Machine-learning estimates, not calculations

With estimated r2SCAN+rVV10, we obtain for a TaO2(101)/HfH2(101) junction an ideal work of separation (W_sep) of 2 J/m^2.

Calculations on a Nb(110)/NbSb2(10-1) junction with estimated r2SCAN+rVV10 yield an ideal work of separation (W_sep) of 2.5 J/m^2.

With estimated r2SCAN+rVV10, we obtain for a HfRu(110)/TiSi(001) junction an ideal work of separation (W_sep) of 3.5 J/m^2.

Calculations on a NiSi(111)/FeRh(100) junction with estimated r2SCAN+rVV10 yield an ideal work of separation (W_sep) of 4.3 J/m^2.

Calculations on P-43m Cu3TaS4(110) on Fd-3m La2Hf2O7(110) with estimated r2SCAN+rVV10 yield an ideal work of separation (W_sep) of 0.7 J/m^2.

Calculations on a Co2Si(101)/Pd4Se(110) junction with estimated r2SCAN+rVV10 yield an ideal work of separation (W_sep) of 3.8 J/m^2.

With estimated r2SCAN+rVV10, we obtain for In2O3(11−20) (corundum type) with a Pt(001) overlayer (remark: this method failed a lab check: a work of adhesion's change between two substrates) a separation work of 1.7 J/m^2.

With estimated r2SCAN+rVV10, we obtain for a δ-NbN(100)/CsPbF3(110) junction (remark: this method failed a lab check: work of separation) an ideal work of separation (W_sep) of 0.9 J/m^2.

Calculations on Os(0001) on Si3N4(0001) (β-silicon nitride structure) with estimated r2SCAN+rVV10 (remark: this method failed its lab check) yield a separation work of 2.9 J/m^2.

Calculations on lithium metasilicate-type Li2SiO3(100) with an Al(111) overlayer with estimated r2SCAN+rVV10 (remark: this method failed a lab check: a work of adhesion's change between two substrates) yield a separation work of 0.5 J/m^2.

With estimated r2SCAN+rVV10, we obtain for a CuCrO2(1-102)/Pb2ZrTiO6(110) [perovskite (100)] junction an ideal work of separation (W_sep) of 1.7 J/m^2.

With estimated r2SCAN+rVV10, we obtain for a CrO2(100)/Pb(111) junction an ideal work of separation (W_sep) of 1.1 J/m^2.

Calculations on a PtAl(100)/Rh(100) junction with estimated r2SCAN+rVV10 yield an ideal work of separation (W_sep) of 3.8 J/m^2.

With estimated r2SCAN+rVV10, we obtain for a CsAuCl3(112)/ScTaO4(110) junction an ideal work of separation (W_sep) of 0.3 J/m^2.

With estimated r2SCAN+rVV10, we obtain for P63/mmc La(0001) on Fm-3m Li2Se(111) (remark: this method failed a lab check: work of separation) an ideal work of separation (W_sep) of 0.6 J/m^2.

Calculations on a HfMo2(111)/Ta2N(0001) junction with estimated r2SCAN+rVV10 yield an ideal work of separation (W_sep) of 6.8 J/m^2.